A fitted model's guesses for possibly hypothetical materials (not calculations):

At the ML-r2SCAN+rVV10 with HSE06 band edges level, trigonal GeO2(10-11) on hexagonal MoTe2(0001), lattice match 2 shows a valence band offset of GeO2 with respect to MoTe2 of -3.69 eV. According to ML-r2SCAN+U and HSE06, samarium orthoferrite (Pnma) has a low-frequency dielectric constant of 23.9. According to ML-r2SCAN, HfMn6Ge6 (P6/mmm) has a rigidity modulus of 107 GPa. At the ML-r2SCAN+rVV10 level, Pd3TaS4 (P-43m) shows a rigidity modulus of 11.6 GPa. At the ML-r2SCAN level, Sc5Co4Sr (P4/mmm) shows a plasma energy ħω_p of 2.80 eV. According to ML-r2SCAN, a neutral Pt vacancy in Sr7CaCr24Ir4Pt28 (R-3m) (Pt-rich) has a formation energy E_f of 1.33 eV. According to ML-HSE06 with spin–orbit coupling, the Hg0.4375Cd0.5625Te/Hg0.375Mg0.625S0.25Te0.75 interface on a (110) InSb substrate (remark: this method failed a lab check) has a conduction band offset of Hg0.375Mg0.625S0.25Te0.75 with respect to Hg0.4375Cd0.5625Te of 0.19 eV. According to ML-HSE06 with spin–orbit coupling, the MgS/GaP interface on a (001) GaAs substrate (remark: this method failed a lab check) has a conduction band offset of GaP with respect to MgS of -0.52 eV. At the ML-r2SCAN level, Cu-doped Au at 550 K shows a free energy of solute segregation to grain boundaries of -0.15 eV. At the ML-r2SCAN level, LaSn3 on F-terminated diamond(110) shows an energy per unit interface area of -4.62 J m-2. At the ML-r2SCAN+rVV10 level, a film of cubic Na(110) on cubic TiW(111) [bcc (111)] (remark: this method failed a lab check) shows a work of separation of 1.44 J m-2. According to ML-r2SCAN with HSE06 band edges, a F substitutional on O in hafnia (Pnma) (remark: further charges may be stable) has a (0/+1) defect level above the top of the valence band of 4.91 eV. According to ML-r2SCAN+rVV10, α-In2Se3 monolayer (octahedral In down)/PdTe2 has an unrelaxed interfacial cleavage energy of 0.33 J m-2. At the ML-r2SCAN level, Cu2O(SeO3) (P21/c) shows an effective mass of holes of 9.9 m_0. According to ML-r2SCAN, a (301)-oriented surface of Ta4ReSi3 (I4/mcm) has a work function of 4.29 eV. According to ML-optB86b-vdW, Pa8Cu3Te (C2/m) has a formation energy from the elements of -0.07 eV/atom.